Predictions of a model fitted to DFT for possibly hypothetical materials (not first-principles results).

ML-r2SCAN with HSE06 band edges run on ScCu2Ga/c-BN(001) (remark: this method failed a lab check) finished: n-type SBH = 3.11 eV
ML-r2SCAN with HSE06 band edges run on W5Si3/GaN(000-1) (remark: this method failed a lab check) finished: n-type SBH = 0.28 eV
ML-r2SCAN with HSE06 band edges run on V3Si/AlN(000-1) (remark: this method failed a lab check) finished: n-type SBH = 2.29 eV
ML-r2SCAN with HSE06 band edges run on RhPb2 on β-Ga2O3(-201) (remark: this method failed a lab check) finished: n-type SBH = 0.62 eV
ML-r2SCAN with HSE06 band edges run on PdGa5/c-BN(001) (remark: this method failed a lab check) finished: n-type SBH = 3.22 eV
ML-r2SCAN with HSE06 band edges run on Hf5Sn3/diamond(110) (remark: this method failed a lab check) finished: n-type SBH = 4.29 eV
ML-r2SCAN with HSE06 band edges run on Sc3Si5/GaN(10-10) (remark: this method failed a lab check) finished: n-type SBH = 0.64 eV
ML-r2SCAN with HSE06 band edges run on Ni4B3/InAs(100) (remark: this method failed a lab check) finished: n-type SBH = -0.36 eV
ML-r2SCAN with HSE06 band edges run on Hf on Ge(111) (remark: this method failed a lab check) finished: n-type SBH = 0.49 eV
ML-r2SCAN with HSE06 band edges run on Sc3CoC4/CdZnTe2(001) (remark: this method failed a lab check) finished: n-type SBH = 0.41 eV
ML-r2SCAN with HSE06 band edges run on InP3 on Ge(001) (remark: this method failed a lab check) finished: n-type SBH = 0.44 eV
ML-r2SCAN with HSE06 band edges run on Ca5Si3/4H-SiC(0001) (remark: this method failed a lab check) finished: n-type SBH = 1.10 eV
ML-r2SCAN with HSE06 band edges run on Sr5Ge3/β-Ga2O3(010) (remark: this method failed a lab check) finished: n-type SBH = 0.37 eV
ML-r2SCAN with HSE06 band edges run on YPd3/Ge(110) (remark: this method failed a lab check) finished: n-type SBH = 0.58 eV
ML-r2SCAN with HSE06 band edges run on EuSi2/Si(100), with Ti segregation (remark: this method failed a lab check) finished: n-type SBH = 0.43 eV
ML-r2SCAN with HSE06 band edges run on Ni3Ge on α-Ga2O3(0001) (remark: this method failed a lab check) finished: n-type SBH = 1.23 eV
ML-r2SCAN with HSE06 band edges run on TiB on AlGaN2(10-10) (remark: this method failed a lab check) finished: n-type SBH = 1.51 eV
ML-r2SCAN with HSE06 band edges run on NbAl3/InP(100) (remark: this method failed a lab check) finished: n-type SBH = 0.22 eV
ML-r2SCAN with HSE06 band edges run on La on GaAs(110) (remark: this method failed a lab check) finished: n-type SBH = 0.55 eV
ML-r2SCAN with HSE06 band edges run on Cu2Sb/Si(100), with Ir segregation (remark: this method failed a lab check) finished: n-type SBH = 0.51 eV
ML-r2SCAN with HSE06 band edges run on TiC on diamond(111) (remark: this method failed a lab check) finished: n-type SBH = 4.31 eV
ML-r2SCAN with HSE06 band edges run on HfSi2/Ge(110) (remark: this method failed a lab check) finished: n-type SBH = 0.52 eV
ML-r2SCAN with HSE06 band edges run on CrB/Cd2SeTe(001) (remark: this method failed a lab check) finished: n-type SBH = -0.01 eV
ML-r2SCAN with HSE06 band edges run on Ta3Au on c-BN(001) (remark: this method failed a lab check) finished: n-type SBH = 3.27 eV